ML-r²SCAN+rVV10 with HSE06 band edges gives F-43m BP(110) on Fd-3m Ge(111) a valence offset (film less substrate) of -0.85 eV.

ML-r²SCAN+rVV10 with HSE06 band edges predicts that α-In2Se3 monolayer (octahedral In down) in contact with Pb(111) (remark: this method failed a lab check) has an electron barrier of -0.53 eV.

ML-r²SCAN+rVV10 gives a (001) slab of Ga4GeSb2Te [I-42m, #121] a surface energy of 0.83 J/m2.

ML-HSE06 + spin-orbit coupling predicts that ZnO/AlGaN (Al content 62.5%), (10−10) orientation, at the in-plane lattice constant of Mg0.125Zn0.875O (remark: this method failed a lab check) has an electron barrier from the first layer into the second of 0.95 eV.

ML-r²SCAN predicts that HfZr3Ru4 [Pmmm] has a bulk modulus of 199 GPa.

ML-r²SCAN predicts that a-Si0.41O0.12H0.47 (density 2.230 g/cm³) (remark: a learned potential made the glass) has a static dielectric constant of 8.7.

ML-r²SCAN+rVV10 with HSE06 band edges gives Au(001) on LaScO3(100) (orthorhombic perovskite structure) an electron barrier of 3.06 eV.

ML-r²SCAN+rVV10 predicts that a (102) slab of ordered MgGeAs1.5P0.5 [C2, #5] (from the bulk band edges) has an ionization energy of 5.25 eV.

an ML model of a dielectric-dependent hybrid + spin-orbit coupling gives PbTiO3/LaAlO3, (001) orientation, at the in-plane lattice constant of LaAlO3 (remark: this method failed a lab check) a hole barrier from the first layer into the second of 1.42 eV.

ML-r²SCAN on a learned potential's paths gives Y vacancy diffusion in YPd [Pm-3m, #221] (path: the easiest) a migration barrier of 0.77 eV.

ML-r²SCAN+rVV10 gives monolayer BiOBr on Cu(100) a unrelaxed work of separation of 0.50 J/m².

ML-r²SCANh gives BaErAgTe3 [C2/m, #12] an electronic permittivity of 7.47.

ML-GGA-PBEsol predicts that Zn9Si3As2O8 [Pm-3m, #221] has an energy of formation of -1.28 eV/atom.

ML-HSE gives V7W12NbO48 [P1, #1] an estimated band gap of 1.10 eV.

ML-RPBE predicts that a (100) slab of YbCuGe [Pnma, #62] has an adsorption energy of OH by RPBE of -1.79 eV.

ML-r²SCAN gives CsNbWO5F2 [P1, #1] an estimated band gap of 3.02 eV.

ML-r²SCAN with HSE06 band edges gives a TaAl3/Si(100) Schottky contact (remark: this method failed a lab check) an electron barrier of 0.37 eV.

ML-r²SCAN gives InAl2As3 [I-42d] a static permittivity of 11.4.

ML-r²SCAN with hybrid band edges predicts that the Al0.5Ta0.5O1.45N0.36/AlGaAs2 insulator-semiconductor interface (remark: a learned potential made the glass; this method failed a lab check) has an electron barrier of 0.45 eV.

ML-r²SCAN+rVV10 predicts that the Ru(0001)/Ti-ended Ti2AlC(0001) interface (remark: this method failed a lab check) has a work of separation of 5.87 J/m².

ML-r²SCAN predicts that La3Zn3SbSi2O14 [P321, #150] has a hole mass of 4.4 m_e.

ML-r²SCAN predicts that a-Zn0.61In0.35Sn0.04O1.21 (remark: a learned potential made the glass) has a static dielectric constant of 14.2.

ML-r²SCAN+rVV10 predicts that the Ag(111)/RuO2(110) interface (remark: this method failed a lab check) has a work of separation of 1.45 J/m².

ML-r²SCAN+rVV10 predicts that I41/amd YVO4(100) on P-43m Cu3NbSe4(110) (remark: this method failed a lab check) has a work of separation of 0.64 J/m².

ML-r²SCAN+rVV10 with HSE06 band edges gives AgAlO2(10-10) [P63/mmc] grown on AlSb(110) [F-43m] a valence offset (film less substrate) of -2.05 eV.

ML-r²SCAN+rVV10 gives MnAsSe4 [C2/m, #12] an energy of formation of -0.36 eV/atom.

ML-r²SCAN with HSE06 band edges gives a vacancy on the Ag sublattice in kesterite Ag2ZnSiS4 (in the growth regime where the defect forms most readily) (remark: further charges may be stable) a formation energy with Fermi level in mid gap of -0.14 eV.

ML-r²SCAN+U+rVV10 and HSE06 gives ordered K0.8Rb1.2MgBr4 [I4/mmm, #139] a static permittivity of 8.3.

ML-r²SCAN+U gives La3CrTi3O12 [P1, #1] a shear modulus of 95 GPa.

ML-r²SCAN+rVV10 gives MgSe2(100) [Pa-3] covered by ZnSiAs2(110) [I-42d] (remark: this method failed a lab check) a work of separation of 0.58 J/m².

ML-r²SCAN+rVV10 predicts that a-Al0.6Si0.27Na0.13O1.505 (remark: a learned potential made the glass) has a density of 2.71 g/cm³.

ML-HSE gives weberite-type Gd3NbO7 [C2221, #20] an estimated band gap of 4.38 eV.